Neither calculated nor measured, every value below is a machine-learned model's estimate of what the named method would find. Some random noise has been added.

Modelling Ni(111) deposited over 2/3 ML of Ti on Y2O3(110) (bixbyite structure) (remark: this method failed a lab check: a work of adhesion's change between two substrates) with surrogate r2SCAN+rVV10, one finds that the relaxed separation energy per unit area is 2.5 J/m2.
The short answer is that the surrogate r2SCAN+rVV10 interfacial work of separation (both surfaces relaxed, impurity retained by the one that binds it more strongly) for the CuAu(101)/ζ-Fe2N-type V2C(110) junction incorporating S at a dose of 1.2e15 cm^-2 (remark: this method has passed no lab check, and failed one on pairs that react) is 1.27 J/m2.
Based on surrogate r2SCAN+rVV10, the relaxed work of separation (cost per unit area of detaching the film, with the impurity on the more favourable face) for fluorite-type NiSi2(111) coated with Ag(111), with 4.0 atoms of F per square nanometre at the boundary (remark: this method has passed no lab check, and failed one on pairs that react) is estimated at about 0.6 J/m².
Evaluating the relaxed work of separation for a layer of Sr(111) on a substrate of C-ended tungsten carbide-type WC(0001) with H at an areal density of 2.6 nm^-2 sandwiched between them (remark: this method has passed no lab check, and failed one on pairs that react) with surrogate r2SCAN+rVV10 gives 3.1 J/m².
We consider the Cr(110)/FeB-type TiB(101) interface with H at a dose of 1.2e15 cm^-2 (remark: not checked against measurements), for which the surrogate r2SCAN work of separation (relaxed separated slabs minus the joined interface, per unit area, with the impurity on its preferred side) is 2.4 J/m2.
Within the surrogate r2SCAN approximation, the film-substrate work of separation (including relaxation, with the impurity remaining on the surface where it is more stable) for the Al(001)/MgO(001) (rock salt structure) stack with Mg at 11.4 atoms per nm² between the layers (remark: not checked against measurements) takes the value 0.23 J/m².
Turning to Pb(111) on B-ended aluminium diboride-type VB2(0001) with 7.2 atoms/nm² of B trapped beneath the film (remark: this method has passed no lab check, and failed one on pairs that react), the surrogate r2SCAN+rVV10 work of adhesion (energy per area to part the interface into relaxed surfaces, leaving the impurity where the energy is lower) amounts to about 1.2 J/m².
Within surrogate r2SCAN+rVV10, the interfacial work of separation (both surfaces relaxed, impurity retained by the one that binds it more strongly) for an interface holding 7.8 F atoms per square nanometre between Cu(111) and NaTaO3(010) (orthorhombic perovskite structure) (remark: this method failed a lab check: a work of adhesion's change between two substrates) comes to 0.7 J/m².
